Formula; Space group; Case; Theory; Remark; Result
CsAcSi(CN2)4; I-4; -; ML-r²SCAN; -; IR intensity of the most intense mode 10500 km/mol
MnAg10Pb2Cl16; Aea2; -; ML-r2SCAN+rVV10; -; gap to the next-higher conduction band 0.26 eV
rubidium lanthanum titanium oxide (RbLaTiO4); P4/nmm, no. 129; -; ML-r2SCAN shifted to the HSE06 gap; -; constringence 31.4
intermetallic Zr6NiAu; F4_132, no. 210; -; ML-r²SCAN; -; max. atomic moment 0.153 μB
C3Cs10N10O2; P-1, no. 2; -; ML-r2SCAN+rVV10; -; theoretical density 4.41 g cm⁻³
intermetallic Cu2TiIn; P6_3/mmc, no. 194; -; ML-r²SCAN; -; current spin polarization -10 %
mercury calcium vanadium oxide (HgCa2V2O8); C2, no. 5; -; ML-r2SCAN shifted to the HSE06 gap; -; birefringence at 589 nm 0.112
iron cobalt gallium germanide (Fe5CoGaGe); Amm2, no. 38; -; ML-r²SCAN; -; ρλ product along the least favorable axis 15.2 ×10⁻¹⁶ Ω m²
Sr3Pd4Al2; C2/m; -; ML-r²SCAN; -; mean sound speed 2.22 km s⁻¹
manganese tantalum oxide (MnTaO4); P2_1/c, no. 14; -; ML-r2SCAN+U; -; ferromagnetic stabilization energy relative to the lowest competing magnetic order -3 meV per magnetic atom
rubidium potassium silver bromide (RbKAg2Br4); I222, no. 23; -; ML-r2SCAN+rVV10; -; cell volume per atom 31.3 A^3/atom
I4/mmm Ba4Sb2O(101) grown on P6_3/mmc TiSe(10-10); -; -; ML-r2SCAN+rVV10; -; shortest interatomic distance across the interface 2.91 Å
As4CO; I4_1md, no. 109; -; ML-r²SCAN; -; elastic tensor component C44 15.6 GPa
In2SiSeS2; P-1, no. 2; (001)-oriented surface; ML-r²SCAN; -; isotropic part of the surface stress tensor (positive for tension) 0.08 N/m
yttrium tin fluoride (YSnF7); P2_1/c, no. 14; (10-1)-oriented surface, from the bulk band edges; ML-HSE06; -; electron affinity χ 4.07 eV
Zn(0001) on MoB(110) (α-MoB structure); -; -; ML-r2SCAN+rVV10; this method failed a lab check; θ_c 0 °
Be4NiO5; R3m; -; ML-r2SCAN+U; -; net magnetization 0.000 Bohr magnetons per atom
NaLiTaNbO6; P-1, no. 2; -; ML-r²SCAN; -; Fröhlich polaron coupling constant for holes 5.5
zirconium chromium copper germanide (Zr2CrCuGe2); P3m1, no. 156; -; ML-r²SCAN; -; Young modulus 199 GPa
radium gallium fluoride (RaGa2F8); P-1, no. 2; -; ML-r²SCAN; -; gap to the next-higher conduction band 2.34 eV
LiSi8WN8; P1, no. 1; -; ML-r²SCAN; -; largest shear piezoelectric modulus d 4.5 pC/N
thallium cerium chloride (Tl2CeCl6); P2_1/c, no. 14; -; ML-DD-r2SCANH with spin-orbit coupling; -; DD-r²SCANH direct–fundamental gap difference E_g,dir − E_g 0.015 eV
Sr4Be2Po3O9F6; I-4, no. 82; -; ML-r2SCAN+U and HSE06; -; IR intensity of the most intense mode 3223 km/mol
yttrium cobalt antimonide (Y6CoSb2); P-62m, no. 189; -; ML-r²SCAN; -; paramagnetic Curie temperature θ_p 402 K